{"compound": "MgAlAsS", "space_group": "R3m", "system": "Al on Mg's site, in the growth that favours it most", "method": "ML-r2SCAN with HSE06 band edges", "remark": "further charges may be stable", "formation energy (EF = Eg/2) [eV]": -0.02}
{"compound": "Si–As–Te–Se glass (24 at.% Si, 7 at.% As, 42 at.% Te and 27 at.% Se)", "method": "ML-HSE", "remark": "a learned potential made the glass", "estimated E_gap (excl. tail states) [eV]": 1.95}
{"compound": "rhombohedral C2 Co1 Mg1 O6", "space_group": "#148", "method": "ML-r2SCAN+U", "me* [m_0]": 16.1}
{"compound": "BeB12H11", "space_group": "C2/c", "method": "ML-r²SCAN", "remark": "without LO-TO splitting", "highest Γ-point phonon frequency [cm⁻¹]": 2846}
{"compound": "W0.52P0.3Ti0.18Ox glass", "method": "ML-r2SCAN+rVV10", "remark": "a learned potential made the glass", "energy of formation from the elements [eV per atom]": -2.40}
{"compound": "monoclinic potassium magnesium telluride (K2Mg3Te4)", "space_group": "#6", "method": "ML-r2SCAN+rVV10", "remark": "without LO-TO splitting", "highest Γ-point phonon frequency [cm⁻¹]": 310}
{"compound": "B0.67Ba0.33Ox glass", "method": "ML-r2SCAN with HSE06's shift", "remark": "a learned potential made the glass; this method failed a lab check", "estimated Tauc optical gap [eV]": 6.26}
{"compound": "(110) cubic intermetallic BaCo2 surface", "space_group": "#227", "method": "ML-r²SCAN", "WF [eV]": 2.32}